K in Pd at 500 K by ML-r²SCAN → grain boundary segregation free energy -0.99 eV
C impurity in Co at T = 650 K by ML-r²SCAN → grain boundary segregation free energy -0.66 eV
Hf impurity in Ag at T = 650 K by ML-r²SCAN → grain boundary segregation free energy -0.09 eV
Y impurity in W at T = 450 K by ML-r²SCAN → grain boundary segregation free energy -1.87 eV
Bi impurity in Pt at T = 450 K by ML-r²SCAN → grain boundary segregation free energy -0.74 eV
Fe solute in hcp Co at 600 K by ML-r²SCAN → grain boundary segregation free energy -0.13 eV
Te in Mo at 900 K by ML-r²SCAN → grain boundary segregation free energy -1.31 eV
Co in hcp Co at 700 K by ML-r²SCAN → grain boundary segregation free energy -0.10 eV
In impurity in Ni at T = 500 K by ML-r²SCAN → grain boundary segregation free energy -0.74 eV
K impurity in W at T = 650 K by ML-r²SCAN → grain boundary segregation free energy -2.71 eV
Pd impurity in Ru at T = 700 K by ML-r²SCAN → grain boundary segregation free energy -0.38 eV
H impurity in W at T = 600 K by ML-r²SCAN → grain boundary segregation free energy -1.42 eV
Cr impurity in Rh at T = 500 K by ML-r²SCAN → grain boundary segregation free energy -0.11 eV
Ba impurity in Ru at T = 700 K by ML-r²SCAN → grain boundary segregation free energy -1.91 eV
Zr impurity in Ir at T = 800 K by ML-r²SCAN → grain boundary segregation free energy -0.74 eV
In impurity in Ni at T = 750 K by ML-r²SCAN → grain boundary segregation free energy -0.73 eV
H impurity in Ni at T = 600 K by ML-r²SCAN → grain boundary segregation free energy -0.28 eV
Cd impurity in Al at T = 750 K by ML-r²SCAN → grain boundary segregation free energy -0.37 eV
Ga impurity in Ag at T = 600 K by ML-r²SCAN → grain boundary segregation free energy -0.19 eV
Li impurity in W at T = 600 K by ML-r²SCAN → grain boundary segregation free energy -0.83 eV
Rh impurity in Pt at T = 700 K by ML-r²SCAN → grain boundary segregation free energy 0.07 eV
Zr impurity in Au at T = 900 K by ML-r²SCAN → grain boundary segregation free energy -0.18 eV
Sn impurity in Cu at T = 700 K by ML-r²SCAN → grain boundary segregation free energy -0.61 eV
Nb impurity in Ti at T = 450 K by ML-r²SCAN → grain boundary segregation free energy -0.25 eV